Estimated by a model fitted to DFT

monoclinic HfO2 [P21/c], Li interstitial next to Br substituting for O / ML-estimated HSE06 (remark: shallow levels aren't counted) / transition level for 0/-2 relative to the VBM: 5.55 eV
silicon, 1NN complex of an extra C atom between lattice sites with P substituting for Si / surrogate HSE06 (remark: shallow levels aren't counted) / ε(+1/0) referenced to the valence band edge: 0.57 eV
monoclinic ZrO2 [P21/c], one Hf atom in place of a host Zr atom directly beside the S_O substitutional defect / estimated HSE06 / binding energy (positive if they attract) (Hf_Zr(0) + S_O(+4) → Hf_Zr–S_O(+4)): -0.01 eV
β-gallia [No. 12], interstitial vanadium diffusion, +5 charge state / ML-predicted DFT-r2SCAN / migration barrier: 1.11 eV
Ru [P63/mmc], Cu on the Ru site paired with a Ru vacancy, hcp / surrogate r2SCAN / migration enthalpy: 2.09 eV
hexagonal GaN, Hf substituting for Ga in the first coordination shell of a vacancy on the N sublattice / surrogate HSE06 / charge-neutral pair binding energy: 1.17 eV
4H-SiC, one B atom in place of a host Si atom with interstitial N as its nearest neighbour / ML-predicted HSE06 / binding energy for B_Si(-1) + N_i(0) → B_Si–N_i(-1): 1.17 eV
rutile GeO2, La_Ge-Sb_Ge complex / ML-HSE06 / binding energy in the neutral charge state: 3.35 eV
bixbyite In2O3 [Ia-3], Ag_In-H_i pair / ML-estimated HSE06 / binding energy (positive if they attract) (Ag_In(0) + H_i(+1) → Ag_In–H_i(+1)): 0.53 eV
HfZrO4 [Pc], Mg_Zr-Zn_Zr pair, an ordered alloy / estimated HSE06 / pair binding energy (Mg_Zr(0) + Zn_Zr(0) → Mg_Zr–Zn_Zr(0)): 1.42 eV
2H-AlN, In_Al substitutional defect paired with N at an interstitial site at nearest-neighbour distance / ML-predicted HSE06 (remark: shallow levels aren't counted) / +1/0 level relative to the VBM: 2.15 eV
h-BN, complex of substitutional Br on the N site and Ti at a site normally held by B at nearest-neighbour separation / ML-predicted HSE06 / association energy for Br_N(+1) + Ti_B(0) → Br_N–Ti_B(+1): 2.7 eV
sapphire (Al2O3), Ga at a site normally held by Al next to one B atom in place of a host Al atom / estimated HSE06 (remark: shallow levels aren't counted) / ε(-2/-4) referenced to the valence band edge: 7.94 eV
β-Si3N4, nearest-neighbour pair of Be occupying one Si site and the Be-on-Si substitution / ML-HSE06 / fixed-charge binding energy (q = -2): 0.11 eV
rhombohedral LaAlO3, nearest-neighbor pair of an O interstitial and an extra, interstitial C atom / ML-predicted HSE06 / complex binding energy with E_F at the conduction band's bottom: 0.2 eV
wurtzite ZnO [P63mc], C_O-S_O complex / surrogate HSE06 / complex binding energy for total charge +2: 0.9 eV